tetragonal Ra₂OTe in P4/nmm, N at the O position by ML-HSE06 (remark: further charges may be stable) -> transition level above valence band (0/-1) 1.9 eV
Al2FeF9 in P-3m1 by ML-HSE06 -> electronic permittivity 2.1
Al in Fm-3m, dilute Ti solute by ML-r2SCAN -> heat of solution from its element -1.2 eV
triclinic Sm₃(BO₃)S₃ in P1̄ by ML-r2SCAN -> static dielectric constant 15
monoclinic Y₂Co₁₂P₇(110) in Cm by ML-r2SCAN -> surface energy 1.9 J/m2
SiSrMnS3 in Pnma by ML-r2SCAN+rVV10 (remark: without LO-TO splitting) -> highest zone-center phonon 535 cm-1
cubic MgNbOsAl in F4̄3m by ML-r2SCAN -> static dielectric constant 47
amorphous B72Sr28 oxide by ML-r2SCAN+rVV10 (remark: a learned potential made the glass) -> density 3.0 g/cm³
ML phosphorene/AuIn₂(111) interface by ML-r2SCAN+rVV10 with HSE06 band edges (remark: this method failed a lab check) -> electron barrier 0.4 eV
tetragonal CaRhSn₄(321) in I4/mcm by ML-RPBE -> surface energy 0.4 J/m2
trigonal TiTl₂CdSb₂O₉ in P3̄m1, 300 K by ML-r2SCAN -> isotopically pure lattice thermal conductivity 2.4 W/(m K)
KNbO₃/La₀.₅Y₀.₅ScO₃ heterojunction, (001) orientation, at the in-plane lattice constant of BaSnO₃ by an ML model of a dielectric-dependent hybrid+SOC (remark: this method failed a lab check) -> electron barrier from the first layer into the second 3.1 eV
orthorhombic La₁₅Y₅Sc₁₈Ta₄Ru₆(110) in Immm by ML-r2SCAN -> surface energy 1.0 J/m2
KZr3Pb3SBrO11 in Pmmn, S migration by the vacancy mechanism, charge: 2, path: the easiest by ML-r2SCAN on a learned potential's paths -> migration barrier 2.6 eV
non-crystalline Ge₃Se₂ by ML-r2SCAN+D3 (remark: a learned potential made the glass) -> formation energy -0.1 eV/atom
tetragonal HB₂Ba₂ in P4/mbm by ML-r2SCAN -> formation energy -0.2 eV/atom
amorphous Te57Al43 oxide by ML-r2SCAN+rVV10 (remark: a learned potential made the glass) -> Young's modulus 62 GPa
β-Al₀.₅In₀.₂₅Ga₁.₂₅O₃/β-Al₁.₂₅In₀.₅Ga₀.₂₅O₃ heterojunction, (010) orientation, at the in-plane lattice constant of β-Al₁.₅In₀.₂₅Ga₀.₂₅O₃ by an ML model of a dielectric-dependent hybrid+SOC (remark: this method failed a lab check) -> hole barrier from the first layer into the second 0.2 eV
orthorhombic Mg₂HfS₄ in Pnma by ML-r2SCAN -> mean lattice thermal conductivity with one isotope of each element at 300 K by the Boltzmann equation in r2SCAN 2.9 W/(m K)
orthorhombic Cu₂SiO₃ in Cmcm by ML-r2SCAN -> mean lattice thermal conductivity with one isotope of each element at 300 K by the Boltzmann equation in r2SCAN 5 W/(m K)
tetragonal Sr₂IrSbN in P4/mmm by ML-HSE06 -> predicted band gap 0.0 eV
Na12V4Fe2Sn4O23 in Pnma by ML-r2SCAN -> hole mass 20 m_e
a-Hf₀.₇Ga₀.₃O₁.₈₅/ML WS₂ interface by ML-r2SCAN with hybrid band edges (remark: a learned potential made the glass; this method failed a lab check) -> electron barrier 1.5 eV
non-crystalline GeSbSe (atomic ratio Ge:Sb:Se = 22:14:64) by ML-HSE06 (remark: a learned potential made the glass) -> predicted gap without tail states 2.2 eV